Surrogate-model predictions

tetragonal Bi₂OS₂(001) on top of tetragonal ZnSnP₂(100)
functional: estimated r²SCAN+rVV10
work of interfacial separation: 0.34 J/m²

trirutile Bi₂MgO₆(101) on top of orthorhombic SrZnO₂(001)
functional: estimated r²SCAN+rVV10
work of interfacial separation: 1.81 J/m²

ThO₂(111) (fluorite type)/Re(0001) interface
functional: estimated r²SCAN+rVV10
remark: this method failed a lab check: a work of adhesion's change between two substrates
work of separation (WoS): 1.23 J/m²

C2/m HgCdO2(100) on P21/c HfO2(10-1)
functional: estimated r²SCAN+rVV10
work of interfacial separation: 1.46 J/m²

cubic MgAg(100) on top of fcc Al(110)
functional: estimated r²SCAN+rVV10
work of interfacial separation: 1.93 J/m²

P21/m ZrSe3(001) on P21/c SrNb2O6(010)
functional: estimated r²SCAN+rVV10
work of interfacial separation: 0.34 J/m²

cubic LaB₆(111) on top of cubic Li₂Te(111)
functional: estimated r²SCAN+rVV10
remark: this method failed a lab check: work of separation
work of interfacial separation: 0.53 J/m²

hexagonal Pt₂Ge(101̄0) on top of hexagonal NiSb(101̄0)
functional: estimated r²SCAN+rVV10
work of interfacial separation: 2.05 J/m²

orthorhombic La₃TaO₇(001) on top of cubic KHgF₃(110)
functional: estimated r²SCAN+rVV10
work of interfacial separation: 1.28 J/m²

cubic YIr₂(111) on top of hexagonal Hf₅Si₃(0001)
functional: estimated r²SCAN+rVV10
work of interfacial separation: 4.78 J/m²

I4/mcm Zr2Ni(110) on Fm-3m Co(100)
functional: estimated r²SCAN+rVV10
work of interfacial separation: 4.28 J/m²

rutile IrO₂(110) on top of tetragonal SrTiN₂(001)
functional: estimated r²SCAN+rVV10
remark: this method failed a lab check: work of separation
work of interfacial separation: 1.64 J/m²

hexagonal Zr(0001) on top of rhombohedral NaHF₂(011̄2)
functional: estimated r²SCAN+rVV10
remark: this method failed a lab check: work of separation
work of interfacial separation: 0.78 J/m²

P4/mmm FePd(001) on I4/mcm Ni2B(110)
functional: estimated r²SCAN+rVV10
work of interfacial separation: 4.84 J/m²

β-W(100) on top of tetragonal MnAl(001)
functional: estimated r²SCAN+rVV10
work of interfacial separation: 5.09 J/m²

cubic AgBr(100) on top of orthorhombic SrHfO₃(101)
functional: estimated r²SCAN+rVV10
work of interfacial separation: 1 J/m²

HfO₂(001) (tetragonal zirconia structure)/Mg(0001) interface
functional: estimated r²SCAN+rVV10
remark: this method failed a lab check: a work of adhesion's change between two substrates
work of separation (WoS): 0.88 J/m²

tetragonal Ba₂HfS₄(001) on top of tetragonal Ga₂AsP(001) [zincblende (100)]
functional: estimated r²SCAN+rVV10
work of interfacial separation: 0.61 J/m²

hexagonal Nb₂GaC(0001) on top of trigonal Si₃N₄(101̄0)
functional: estimated r²SCAN+rVV10
remark: this method failed a lab check: work of separation
work of interfacial separation: 3.57 J/m²

ZrC(001) (rock salt type)/Zn(0001) interface
functional: estimated r²SCAN+rVV10
remark: this method has passed no lab check, and failed one on pairs that react
work of separation (WoS): 1.79 J/m²

Pm-3n Mo3Ga(100) on Im-3m Li(110)
functional: estimated r²SCAN+rVV10
work of interfacial separation: 2.17 J/m²

Fm-3m VN(100) on Ibam SiSe2(010)
functional: estimated r²SCAN+rVV10
remark: this method failed a lab check: work of separation
work of interfacial separation: 0.45 J/m²

orthorhombic VB(001) on top of B₂₇-TiB(001)
functional: estimated r²SCAN+rVV10
work of interfacial separation: 4.87 J/m²

body-centered tetragonal In(001) on top of orthorhombic TiGe₂(111)
functional: estimated r²SCAN+rVV10
work of interfacial separation: 1.19 J/m²